amorphous yttrium silicon aluminum phosphorus oxide (Y0.34Si0.27Al0.26P0.13O1.765)
functional: ML-r²SCAN+rVV10
remark: a learned potential made the glass
formation energy: -3.29 eV/atom

Zr3Si3MoRh2 (space group P4_2/mmc)
functional: ML-DFT-r2SCAN
plasma frequency: 2.76 eV